In place of calculations or measurements, all entries below give a machine-learned model's estimate of what the named method would yield. Some random noise has been added.

Checked the ML-predicted HSE06 trap binding energy (last interstitial only, all species neutral, positive if trapped) for the complex formed when Hf at an interstitial site joins the dopant-decorated vacancy TeV in silicon and got about 3.3 eV.
The ML-predicted HSE06 value of the pair binding energy (neutral charge states, negative if unbound) for an extra vanadium atom between lattice sites paired with Zr at an interstitial site at nearest-neighbour distance in SiGe, ordered as zinc blende (the real alloy is random) is 1.4 eV.
The interstitial trapping energy (energy before capture minus energy after, neutral charge states throughout) for Si (Fd-3m) containing an extra O atom between lattice sites attached to a cluster of two N substituted next to a vacancy, according to ML-predicted HSE06, is 2.7 eV.
Within ML-predicted HSE06, the binding energy for Zn at an interstitial site paired with vanadium substituting for Si at nearest-neighbour distance in silicon (remark: all defects neutral) comes to 1.6 eV.
For reference, the ML-predicted HSE06 pair dissociation energy (energy needed to split the neutral pair into isolated neutral defects) for In occupying one Ge site with a single Cd atom replacing Ge as its nearest neighbour in SiGe (F-43m) is 0.21 eV.
The ML-predicted HSE06 value of the incremental binding energy (separate cluster and interstitial minus the combined complex, all neutral) for an interstitial Ni atom attached to the vacancy-dopant cluster Si2V in Ge is about 3.6 eV.
Estimated pair binding energy for the first-neighbour pair formed by the vanadium-on-Ge substitution and B at an interstitial site in SiGe, ordered as zinc blende (the real alloy is random) (remark: all defects neutral) (ML-predicted HSE06): 2.0 eV.
Entry for a pair of adjacent defects in SiGe, ordered as zinc blende (the real alloy is random) comprising Cr substituting for Ge and an extra F atom between lattice sites: ML-predicted HSE06 binding energy (energy released when two neutral defects form a neutral pair) = about 1.29 eV.
With ML-predicted HSE06, the association energy (energy released on pairing, with all species neutral) for a complex of the Nb interstitial and one Cl atom in place of a host Si atom at nearest-neighbour separation in silicon is 1.8 eV.
In the case of the first-neighbour pair formed by an interstitial Pt atom and one S atom in an interstitial position in SiGe, ordered as zinc blende (the real alloy is random), the neutral-state binding energy from ML-predicted HSE06 is about 0.8 eV.
Our ML-predicted HSE06 estimate of the total binding energy (energy released on assembling the neutral cluster from isolated neutral defects) for the NZnV complex in Si (Fd-3m) is 4.15 eV.
The ML-predicted HSE06 neutral-pair binding energy (positive when the pair is more stable than its separate neutral parts) for the Au_i defect and La substituting for Si on neighbouring sites in SiGe is about 1.8 eV.
For the C4V complex in Si after capturing interstitial Hf, we find the ML-predicted HSE06 interstitial binding energy (relative to the existing neutral cluster and a distant neutral interstitial, positive if bound) to be 6.09 eV.
Modelling the 1NN complex of the Sb_Si substitutional defect with one Re atom in place of a host Ge atom in SiGe, ordered as zinc blende (the real alloy is random) (remark: all defects neutral) with ML-predicted HSE06, one finds that the pair binding energy is about 1.2 eV.
Method: ML-predicted HSE06; property: capture energy (drop in energy on adding one neutral interstitial to the neutral cluster); structure: silicon containing the Ru interstitial attached to a dopant-vacancy complex of composition BiV; value: about 2.92 eV.
The pairing energy (isolated neutral defects minus neutral pair, positive if bound) for Al occupying one Ge site next to Fe at an interstitial site in SiGe, according to ML-predicted HSE06, is about 1.20 eV.
For substitutional B and the Ni-on-Si substitution side by side in silicon, we find the ML-predicted HSE06 association energy (energy released on pairing, with all species neutral) to be -0.27 eV.
